## GaSb₀.₈₇₅As₀.₁₂₅/Ga₀.₁₈₇₅Al₀.₈₁₂₅Sb (substrate: InAs(110))
ML-HSE06 + spin-orbit coupling results
remark: this method failed a lab check
ΔE_c (Al₀.₈₁₂₅Ga₀.₁₈₇₅Sb relative to GaAs₀.₁₂₅Sb₀.₈₇₅): 0.54 eV

## ZrSiO4 (I41/amd), N on O's site
ML-r²SCAN with HSE06 band edges results
remark: further charges may be stable
(0/-1) charge transition level above the VBM: 2.50 eV

## indium tungsten gallium oxide glass (W/(In+W+Ga) = 0.22, Ga/(In+W+Ga) = 0.11)
ML-r²SCAN+rVV10 results
remark: a learned potential made the glass
mass density ρ_m: 6.77 g/cm³

## Ge-Se-S-Si-As glass (20 at.% Se, 20 at.% S, 16 at.% Si and 9 at.% As, balance Ge)
ML-r²SCAN+D3 results
remark: a learned potential made the glass
energy of formation (E_form): -0.14 eV atom⁻¹